# Machine-learning estimates for known or invented materials (not first-principles results)

Q: What does ML-r²SCAN+rVV10 give for a neutral vacant selenium site in Y$_{2}$CuSe$_{4}$ [Fd-3m, No. 227] (Se-rich growth conditions)?
A: The E$_{form}$ is 1.51 eV.

Q: What does ML-r²SCAN give for a neutral vacant iridium site in Mg$_{2}$Ir$_{5}$GaB$_{2}$ [P4/mbm, No. 127] (Ir-rich growth conditions)?
A: The E$_{form}$ is 1.82 eV.

Task: estimate the ML-r²SCAN result for a neutral C vacancy in BaSr2Co2IrC6 [Amm2] (C-rich).
Answer: E$_{form}$ 1.63 eV

Task: estimate the ML-r²SCAN result for a neutral vacant scandium site in Li$_{2}$YScGe$_{2}$ [P-4m2, No. 115] (Sc-rich growth conditions).
Answer: E$_{form}$ 3.34 eV

Task: estimate the ML-r²SCAN result for a neutral vacant oxygen site in Rb$_{2}$Cr$_{2}$O$_{7}$ [P-1, No. 2] (O-rich growth conditions).
Answer: E$_{form}$ 2.28 eV

Task: estimate the ML-r²SCAN+rVV10 result for a neutral vacant selenium site in ordered ZnTe$_{0.5}$Se$_{0.5}$ [I-42d, No. 122] (Se-rich growth conditions).
Answer: E$_{form}$ 3.90 eV

Task: estimate the ML-r²SCAN result for a neutral vacant carbon site in W$_{2}$MoC$_{3}$ [P-62m, No. 189] (C-rich growth conditions).
Answer: E$_{form}$ 2.12 eV

Q: What does ML-r²SCAN give for a neutral vacant gallium site in Ag$_{3}$GaSnO$_{5}$ [P2$_{1}$/c, No. 14] (Ga-rich growth conditions)?
A: The E$_{form}$ is 8.19 eV.

Q: What does ML-LDA give for a neutral vacant germanium site in TbPdGe [Pnma, No. 62] (Ge-rich growth conditions)?
A: The E$_{form}$ is 2.68 eV.

Task: estimate the ML-r²SCAN result for a neutral Se vacancy in PuSe [Fm-3m] (Se-rich).
Answer: E$_{form}$ 4.80 eV

Q: What does ML-r²SCAN give for a neutral Se vacancy in LiYTeSe [I212121] (Se-rich)?
A: The E$_{form}$ is 4.74 eV.

Q: What does ML-r²SCAN give for a neutral Ho vacancy defect in monoclinic HoMoO4Cl [C2/m] (Ho-rich chemical potentials)?
A: The E$_{form}$ is 14.11 eV.